Values estimated by a neural network

With ML-r²SCAN, we obtain for Ru and Sc on each other's sites in Sc3RuC4 (Immm) (charge: 0) an energy to exchange two nearby atoms of 2.86 eV.

With ML-PBEsol, we obtain for Dy₅Se₇ (C2/m) a bulk modulus of 72 GPa.

With ML-r²SCAN, we obtain for the (011) face of Zr₃TaSi₂ (Fmm2) a surface energy of 2.26 J/m2.

Calculations on CaRh₄Ag (F-43m) with ML-r²SCAN yield a plasma frequency of 4.94 eV.

Calculations on the (100) face of CaIr₄B₄ (P4₂/n) with an ML model of the study of adsorption in HSE06 (starting from r2SCAN's structures) yield an adsorption energy of S by HSE06 of -1.54 eV.

Calculations on TmPtGa (P-62m) with ML-r²SCAN yield a phonon-limited resistivity at 300 K of 38.3 μΩ cm.

With ML-r²SCAN, we obtain for Tc3Ta on amorphous HfO2 (remark: a learned potential made the glass) a unrelaxed work of separation of 2.79 J/m².

With ML-r²SCAN, we obtain for CsKGa2P4 (P-421m) a mean lattice thermal conductivity with one isotope of each element at 300 K by the Boltzmann equation in r2SCAN of 1.54 W/(m K).